InAs0.5Sb0.5/Al0.125Ga0.875Sb on In0.375Al0.625Sb(001)
functional: ML-HSE06+SOC
remark: this method failed a lab check
CBM of the second layer relative to the first layer: 0.5 eV

Ge2SbAs3 (Pbam)
functional: ML-GGA-PBEsol
formation energy per atom: 0.0 eV per atom

melt-quenched amorphous Ti16Zr10.1Y8.7O65.2
functional: ML-r2SCAN+rVV10
remark: a learned potential made the glass
Young's modulus (Y): 127 GPa

GaFeCo4Te3As3 (P3m1)
functional: ML-r2SCAN+rVV10
estimated band gap: 0.0 eV